Surrogate-model predictions for known or invented materials.

ML-r²SCAN+rVV10 with HSE06 band edges run on Ag2GeSeS2 (Cmc21, orthorhombic), S-on-Ag antisite defect (remark: further charges may be stable) finished: transition level above valence band (+1/0) = 0.5 eV
ML-HSE run on strontium zirconium trioxide (SrZrO3) (Pnma, orthorhombic), Ce incorporated on the Sr sublattice (remark: further charges may be stable) finished: transition level above valence band (+1/0) = 5.2 eV
ML-HSE run on AgSnO(AsO4) (C2/c, monoclinic), H interstitial defect (remark: further charges may be stable) finished: transition level above valence band (+1/0) = 2.3 eV
ML-DD-RSH-CAM run on MgSnP2 (P41212), Mg on P's site (remark: further charges may be stable) finished: transition level above valence band (+1/0) = 1.5 eV
ML-DD-RSH-CAM run on yttrium sesquioxide (Y2O3) (Ia-3, cubic), O interstitial (remark: further charges may be stable) finished: transition level above valence band (+1/0) = 1.7 eV
ML-r²SCAN+rVV10 with HSE06 band edges run on sodium dysprosium selenide (NaDySe2) (R-3m, rhombohedral), Mg incorporated on the Na sublattice (remark: further charges may be stable; 4f levels left out) finished: transition level above valence band (+1/0) = 2.6 eV
ML-DD-RSH-CAM run on magnesium zinc oxide (MgZnO2) (Pmc21, orthorhombic), Al incorporated on the Mg sublattice (remark: further charges may be stable) finished: transition level above valence band (+1/0) = 5.7 eV
ML-r²SCAN+rVV10 with HSE06 band edges run on strontium copper sulfide (SrCu4S3) (Cmcm, orthorhombic), F incorporated on the S sublattice (remark: further charges may be stable) finished: transition level above valence band (+1/0) = 0.8 eV
ML-HSE run on thallium gallium ditelluride (TlGaTe2) (I4/mcm, tetragonal), Te-on-Tl antisite defect (remark: further charges may be stable) finished: transition level above valence band (+1/0) = 0.6 eV
ML-r²SCAN+rVV10 with HSE06 band edges run on Sc2TeSe2 (Immm, orthorhombic), Zr incorporated on the Sc sublattice (remark: further charges may be stable) finished: transition level above valence band (+1/0) = 1.2 eV
ML-HSE run on RhSbSe (P213, cubic), Bi incorporated on the Se sublattice (remark: further charges may be stable) finished: transition level above valence band (+1/0) = 0.1 eV
ML-DD-RSH-CAM run on titanium tin oxide (TiSn7O16) (Immm, orthorhombic), Sb incorporated on the Sn sublattice (remark: further charges may be stable) finished: transition level above valence band (+1/0) = 3.8 eV
ML-r²SCAN with HSE06 band edges run on chromium orthophosphate (CrPO4) (Imma, orthorhombic), H interstitial defect (remark: further charges may be stable) finished: transition level above valence band (+1/0) = 3.1 eV
ML-DD-RSH-CAM run on NaSc2Cu5Te4Se3 (Cc), Fe on Sc's site (remark: further charges may be stable) finished: transition level above valence band (+1/0) = 0.0 eV
ML-r²SCAN with HSE06 band edges run on C5H6O4S3 (C2/c), H vacancy (remark: further charges may be stable) finished: transition level above valence band (+1/0) = 0.7 eV
ML-HSE run on CaYCuTeSe2 (Cmcm, orthorhombic), Tm incorporated on the Cu sublattice (remark: further charges may be stable; 4f levels left out) finished: transition level above valence band (+1/0) = 1.4 eV
ML-HSE run on barium titanium oxide (Ba3Ti2O7) (I4/mmm, tetragonal), O interstitial (remark: further charges may be stable) finished: transition level above valence band (+1/0) = 0.8 eV
ML-r²SCAN with HSE06 band edges run on Ag3NSO3 (R3c, rhombohedral), missing Ag atom (remark: further charges may be stable) finished: transition level above valence band (+1/0) = 0.4 eV
ML-DD-RSH-CAM run on WO(P2O7) (C2/m, monoclinic), Ta incorporated on the W sublattice (remark: further charges may be stable) finished: transition level above valence band (+1/0) = 1.6 eV
ML-DD-RSH-CAM run on BaSrZn2O2Se2 (P3m1), La on Ba's site (remark: further charges may be stable) finished: transition level above valence band (+1/0) = 4.0 eV
ML-HSE run on AgCdInSe3 (Cm), Sn on In's site (remark: further charges may be stable) finished: transition level above valence band (+1/0) = 0.7 eV
ML-HSE run on trimagnesium diborate (Mg3(BO3)2) (Pnnm, orthorhombic), Be incorporated on the B sublattice (remark: further charges may be stable) finished: transition level above valence band (+1/0) = 0.7 eV
ML-r²SCAN+rVV10 with HSE06 band edges run on magnesium mercury cadmium telluride (MgHg2CdTe4) (I-42m, tetragonal), Al incorporated on the Mg sublattice (remark: further charges may be stable) finished: transition level above valence band (+1/0) = 1.1 eV
ML-HSE run on Lu2Zr4O11 (C2/c), Lu on Zr's site (remark: further charges may be stable) finished: transition level above valence band (+1/0) = 0.5 eV